Estimates for ideal, clean interfaces

formula & functional & remark & work of separation [J/m²] \\
\hline
Pbam Ru5Si3(010) on Pcca BiGaO3(001) & surrogate r2SCAN+rVV10 & this method failed a lab check: work of separation & 1.72 \\
dinickel silicide (101) with a chromium tetraboride (100) overlayer & surrogate r2SCAN+rVV10 & - & 4.53 \\
Pm-3m LaPd3(110) on Pm-3m FeNi3(110) & surrogate r2SCAN+rVV10 & - & 3.48 \\
iron platinum (101) with a TbHg(100) overlayer & surrogate r2SCAN+rVV10 & - & 3.4 \\
tin dioxide (110) with a tungsten disilicide (001) overlayer & surrogate r2SCAN+rVV10 & this method failed a lab check: work of separation & 2.93 \\
sodium fluoride (100) with a rhombohedral molybdenum disulfide (0001) overlayer & surrogate r2SCAN+rVV10 & - & 0.26 \\
sodium(110) with a VNi$_3$(101) overlayer & surrogate r2SCAN+rVV10 & - & 1.73 \\
Pm-3m CoAl(111) on I4/m Nb5Se4(100) & surrogate r2SCAN+rVV10 & - & 2.28 \\
potassium hexachloropalladate(IV) (111) with a lead(111) overlayer & surrogate r2SCAN+rVV10 & this method failed a lab check: work of separation & 0.72 \\
P4/mmm CoPt(101) on C2/m CoGe(110) & surrogate r2SCAN+rVV10 & - & 3.34 \\
TaNi$_3$(010) with a lithium(100) overlayer & surrogate r2SCAN+rVV10 & - & 2.72 \\
Pm-3m Ti3InN(111) on Im-3m Mo(111) & surrogate r2SCAN+rVV10 & - & 3.97 \\